These calculated values have been blurred a little, so none is exact.

Approximate HSE puts the E_b for n-type limit, E_F = E_c (> 0 is attractive) for Sn on In's site next to Sn on In's site in CuAu-I ordered InGaAs2 (P-4m2, an ordered alloy) (remark: Sn_In–Sn_In(+2) can rearrange into a lower defect) at about -0.1 eV.
For β-Al0.75Ga1.25O3/β-Al1.25Ga0.75O3 on β-Al0.75Ga1.25O3(001) (remark: this method failed a lab check: barrier for holes), the approximate dielectric-dependent hybrid with spin–orbit coupling barrier height for holes going from β-Al0.75Ga1.25O3 to β-Al1.25Ga0.75O3 is 0.2 eV.
If you need the (0/−) acceptor level above the valence band for W on Mo's site next to interstitial H in 2H-MoS2 (P63/mmc), approximate r²SCAN gives 1.1 eV.
Evaluating the interface segregation energy with respect to a bulk-like site in Si0.5Ge0.5 for zinc replacing germanium or silicon at the interface of Si0.5Ge0.5 grown on (001)-oriented germanium (0.78×10¹⁴ cm⁻²) (remark: the alloy is an ordered stand-in) with approximate r²SCAN gives -0.4 eV.
The max. E_TS over solute jumps obtained with approximate r²SCAN for Pt migration by the vacancy mechanism in Ti (P63/mmc, hcp, on Ti's site, paired with a vacancy of Ti) is 1.04 eV.
[approximate r²SCAN] The diffusion activation energy Q for Mg migration by the vacancy mechanism in Ta (Im-3m, bcc, on Ta's site, paired with a vacancy of Ta) is about 3.5 eV.
